monoclinic Sc2NiON2 (space group P2_1/m) was studied in ML-DFT (r2SCAN), where its shear modulus equals 103 GPa. Within ML-r²SCAN+rVV10, amorphous Ta28Ti29Sc26Al17 oxide (remark: a learned potential made the glass) is found to have a formation energy of -3.3 eV/atom. amorphous S15Al6Te79 was studied in ML-r²SCAN with HSE06's shift (remark: a learned potential made the glass; this method failed a lab check), where its estimated Tauc gap equals 0.6 eV. Within ML-DFT (r2SCAN), Al3Ru on amorphous ZrO2 (remark: a learned potential made the glass) is found to have a unrelaxed work of separation of 2.1 J/m². Within ML-DFT (r2SCAN), Y3SbO6 (space group R-3) is found to have a hole mass of 2.8 m_e. Within ML-r²SCAN with HSE06 band edges, Mg incorporated on the Al sublattice in tetragonal Al2GeSe (space group I-42d) (remark: further charges may be stable) is found to have a transition level above valence band (0/-1) of 0.7 eV. Within ML-hybrid DFT (HSE06), monoclinic Bi16Ti31WAs16 (space group C2) is found to have an estimated band gap of 0.0 eV. Al incorporated on the Mg sublattice in orthorhombic ordered Hg0.5Mg0.5Se (space group Pna2_1) (under the most favorable growth conditions for the defect) was studied in ML-r²SCAN+rVV10 with HSE06 band edges (remark: further charges may be stable), where its formation energy with Fermi level in mid gap equals -0.4 eV. Within an ML model of a dielectric-dependent hybrid + spin-orbit coupling, β-Al1.5In0.5O3/β-Ga2O3 on β-AlIn0.5Ga0.5O3(−201) (remark: this method failed a lab check) is found to have an electron barrier from the first layer into the second of -1.1 eV. glassy Sb-Se-Hf (26 at.% Se and 18 at.% Hf, balance Sb) was studied in ML-DFT (r2SCAN) (remark: a learned potential made the glass), where its static dielectric constant equals 33. A dilute Y solute in W (space group Pm-3n) was studied in ML-DFT (r2SCAN), where its heat of solution from its element equals 2.9 eV. a (21-30)-oriented hexagonal Ti5Si3Co surface (space group P6_3/mcm) was studied in an ML model of the study of adsorption in HSE06 (starting from r²SCAN's structures), where its adsorption energy of H by HSE06 equals -1.1 eV.